Estimates, from a fitted model

Columns: ML-estimated polycrystalline bulk modulus [GPa]; ML-estimated Debye temperature [K]; ML-estimated volume per atom V₀ [Å³]; ML-estimated thermal conductivity κ [W m⁻¹ K⁻¹]; ML-estimated highest phonon frequency [cm⁻¹]
Fe0.9Rh2.1O4 is 190 387 11.14 7.9 630
Mo2V0.5Ti1.5AlC3 is 217 627 11.49 15.1 690
TlP is 55 201 26.1 7.1 300
Gd0.94Sb0.06Pd3B0.44 is 147 246 16.00 16.6 400
Cs3P is 13.6 108 43.2 0.492 170
LaAl0.4Ni4.6 is 134 368 14.57 20.4 310
Ti3GaNO is 197 553 12.03 4.15 590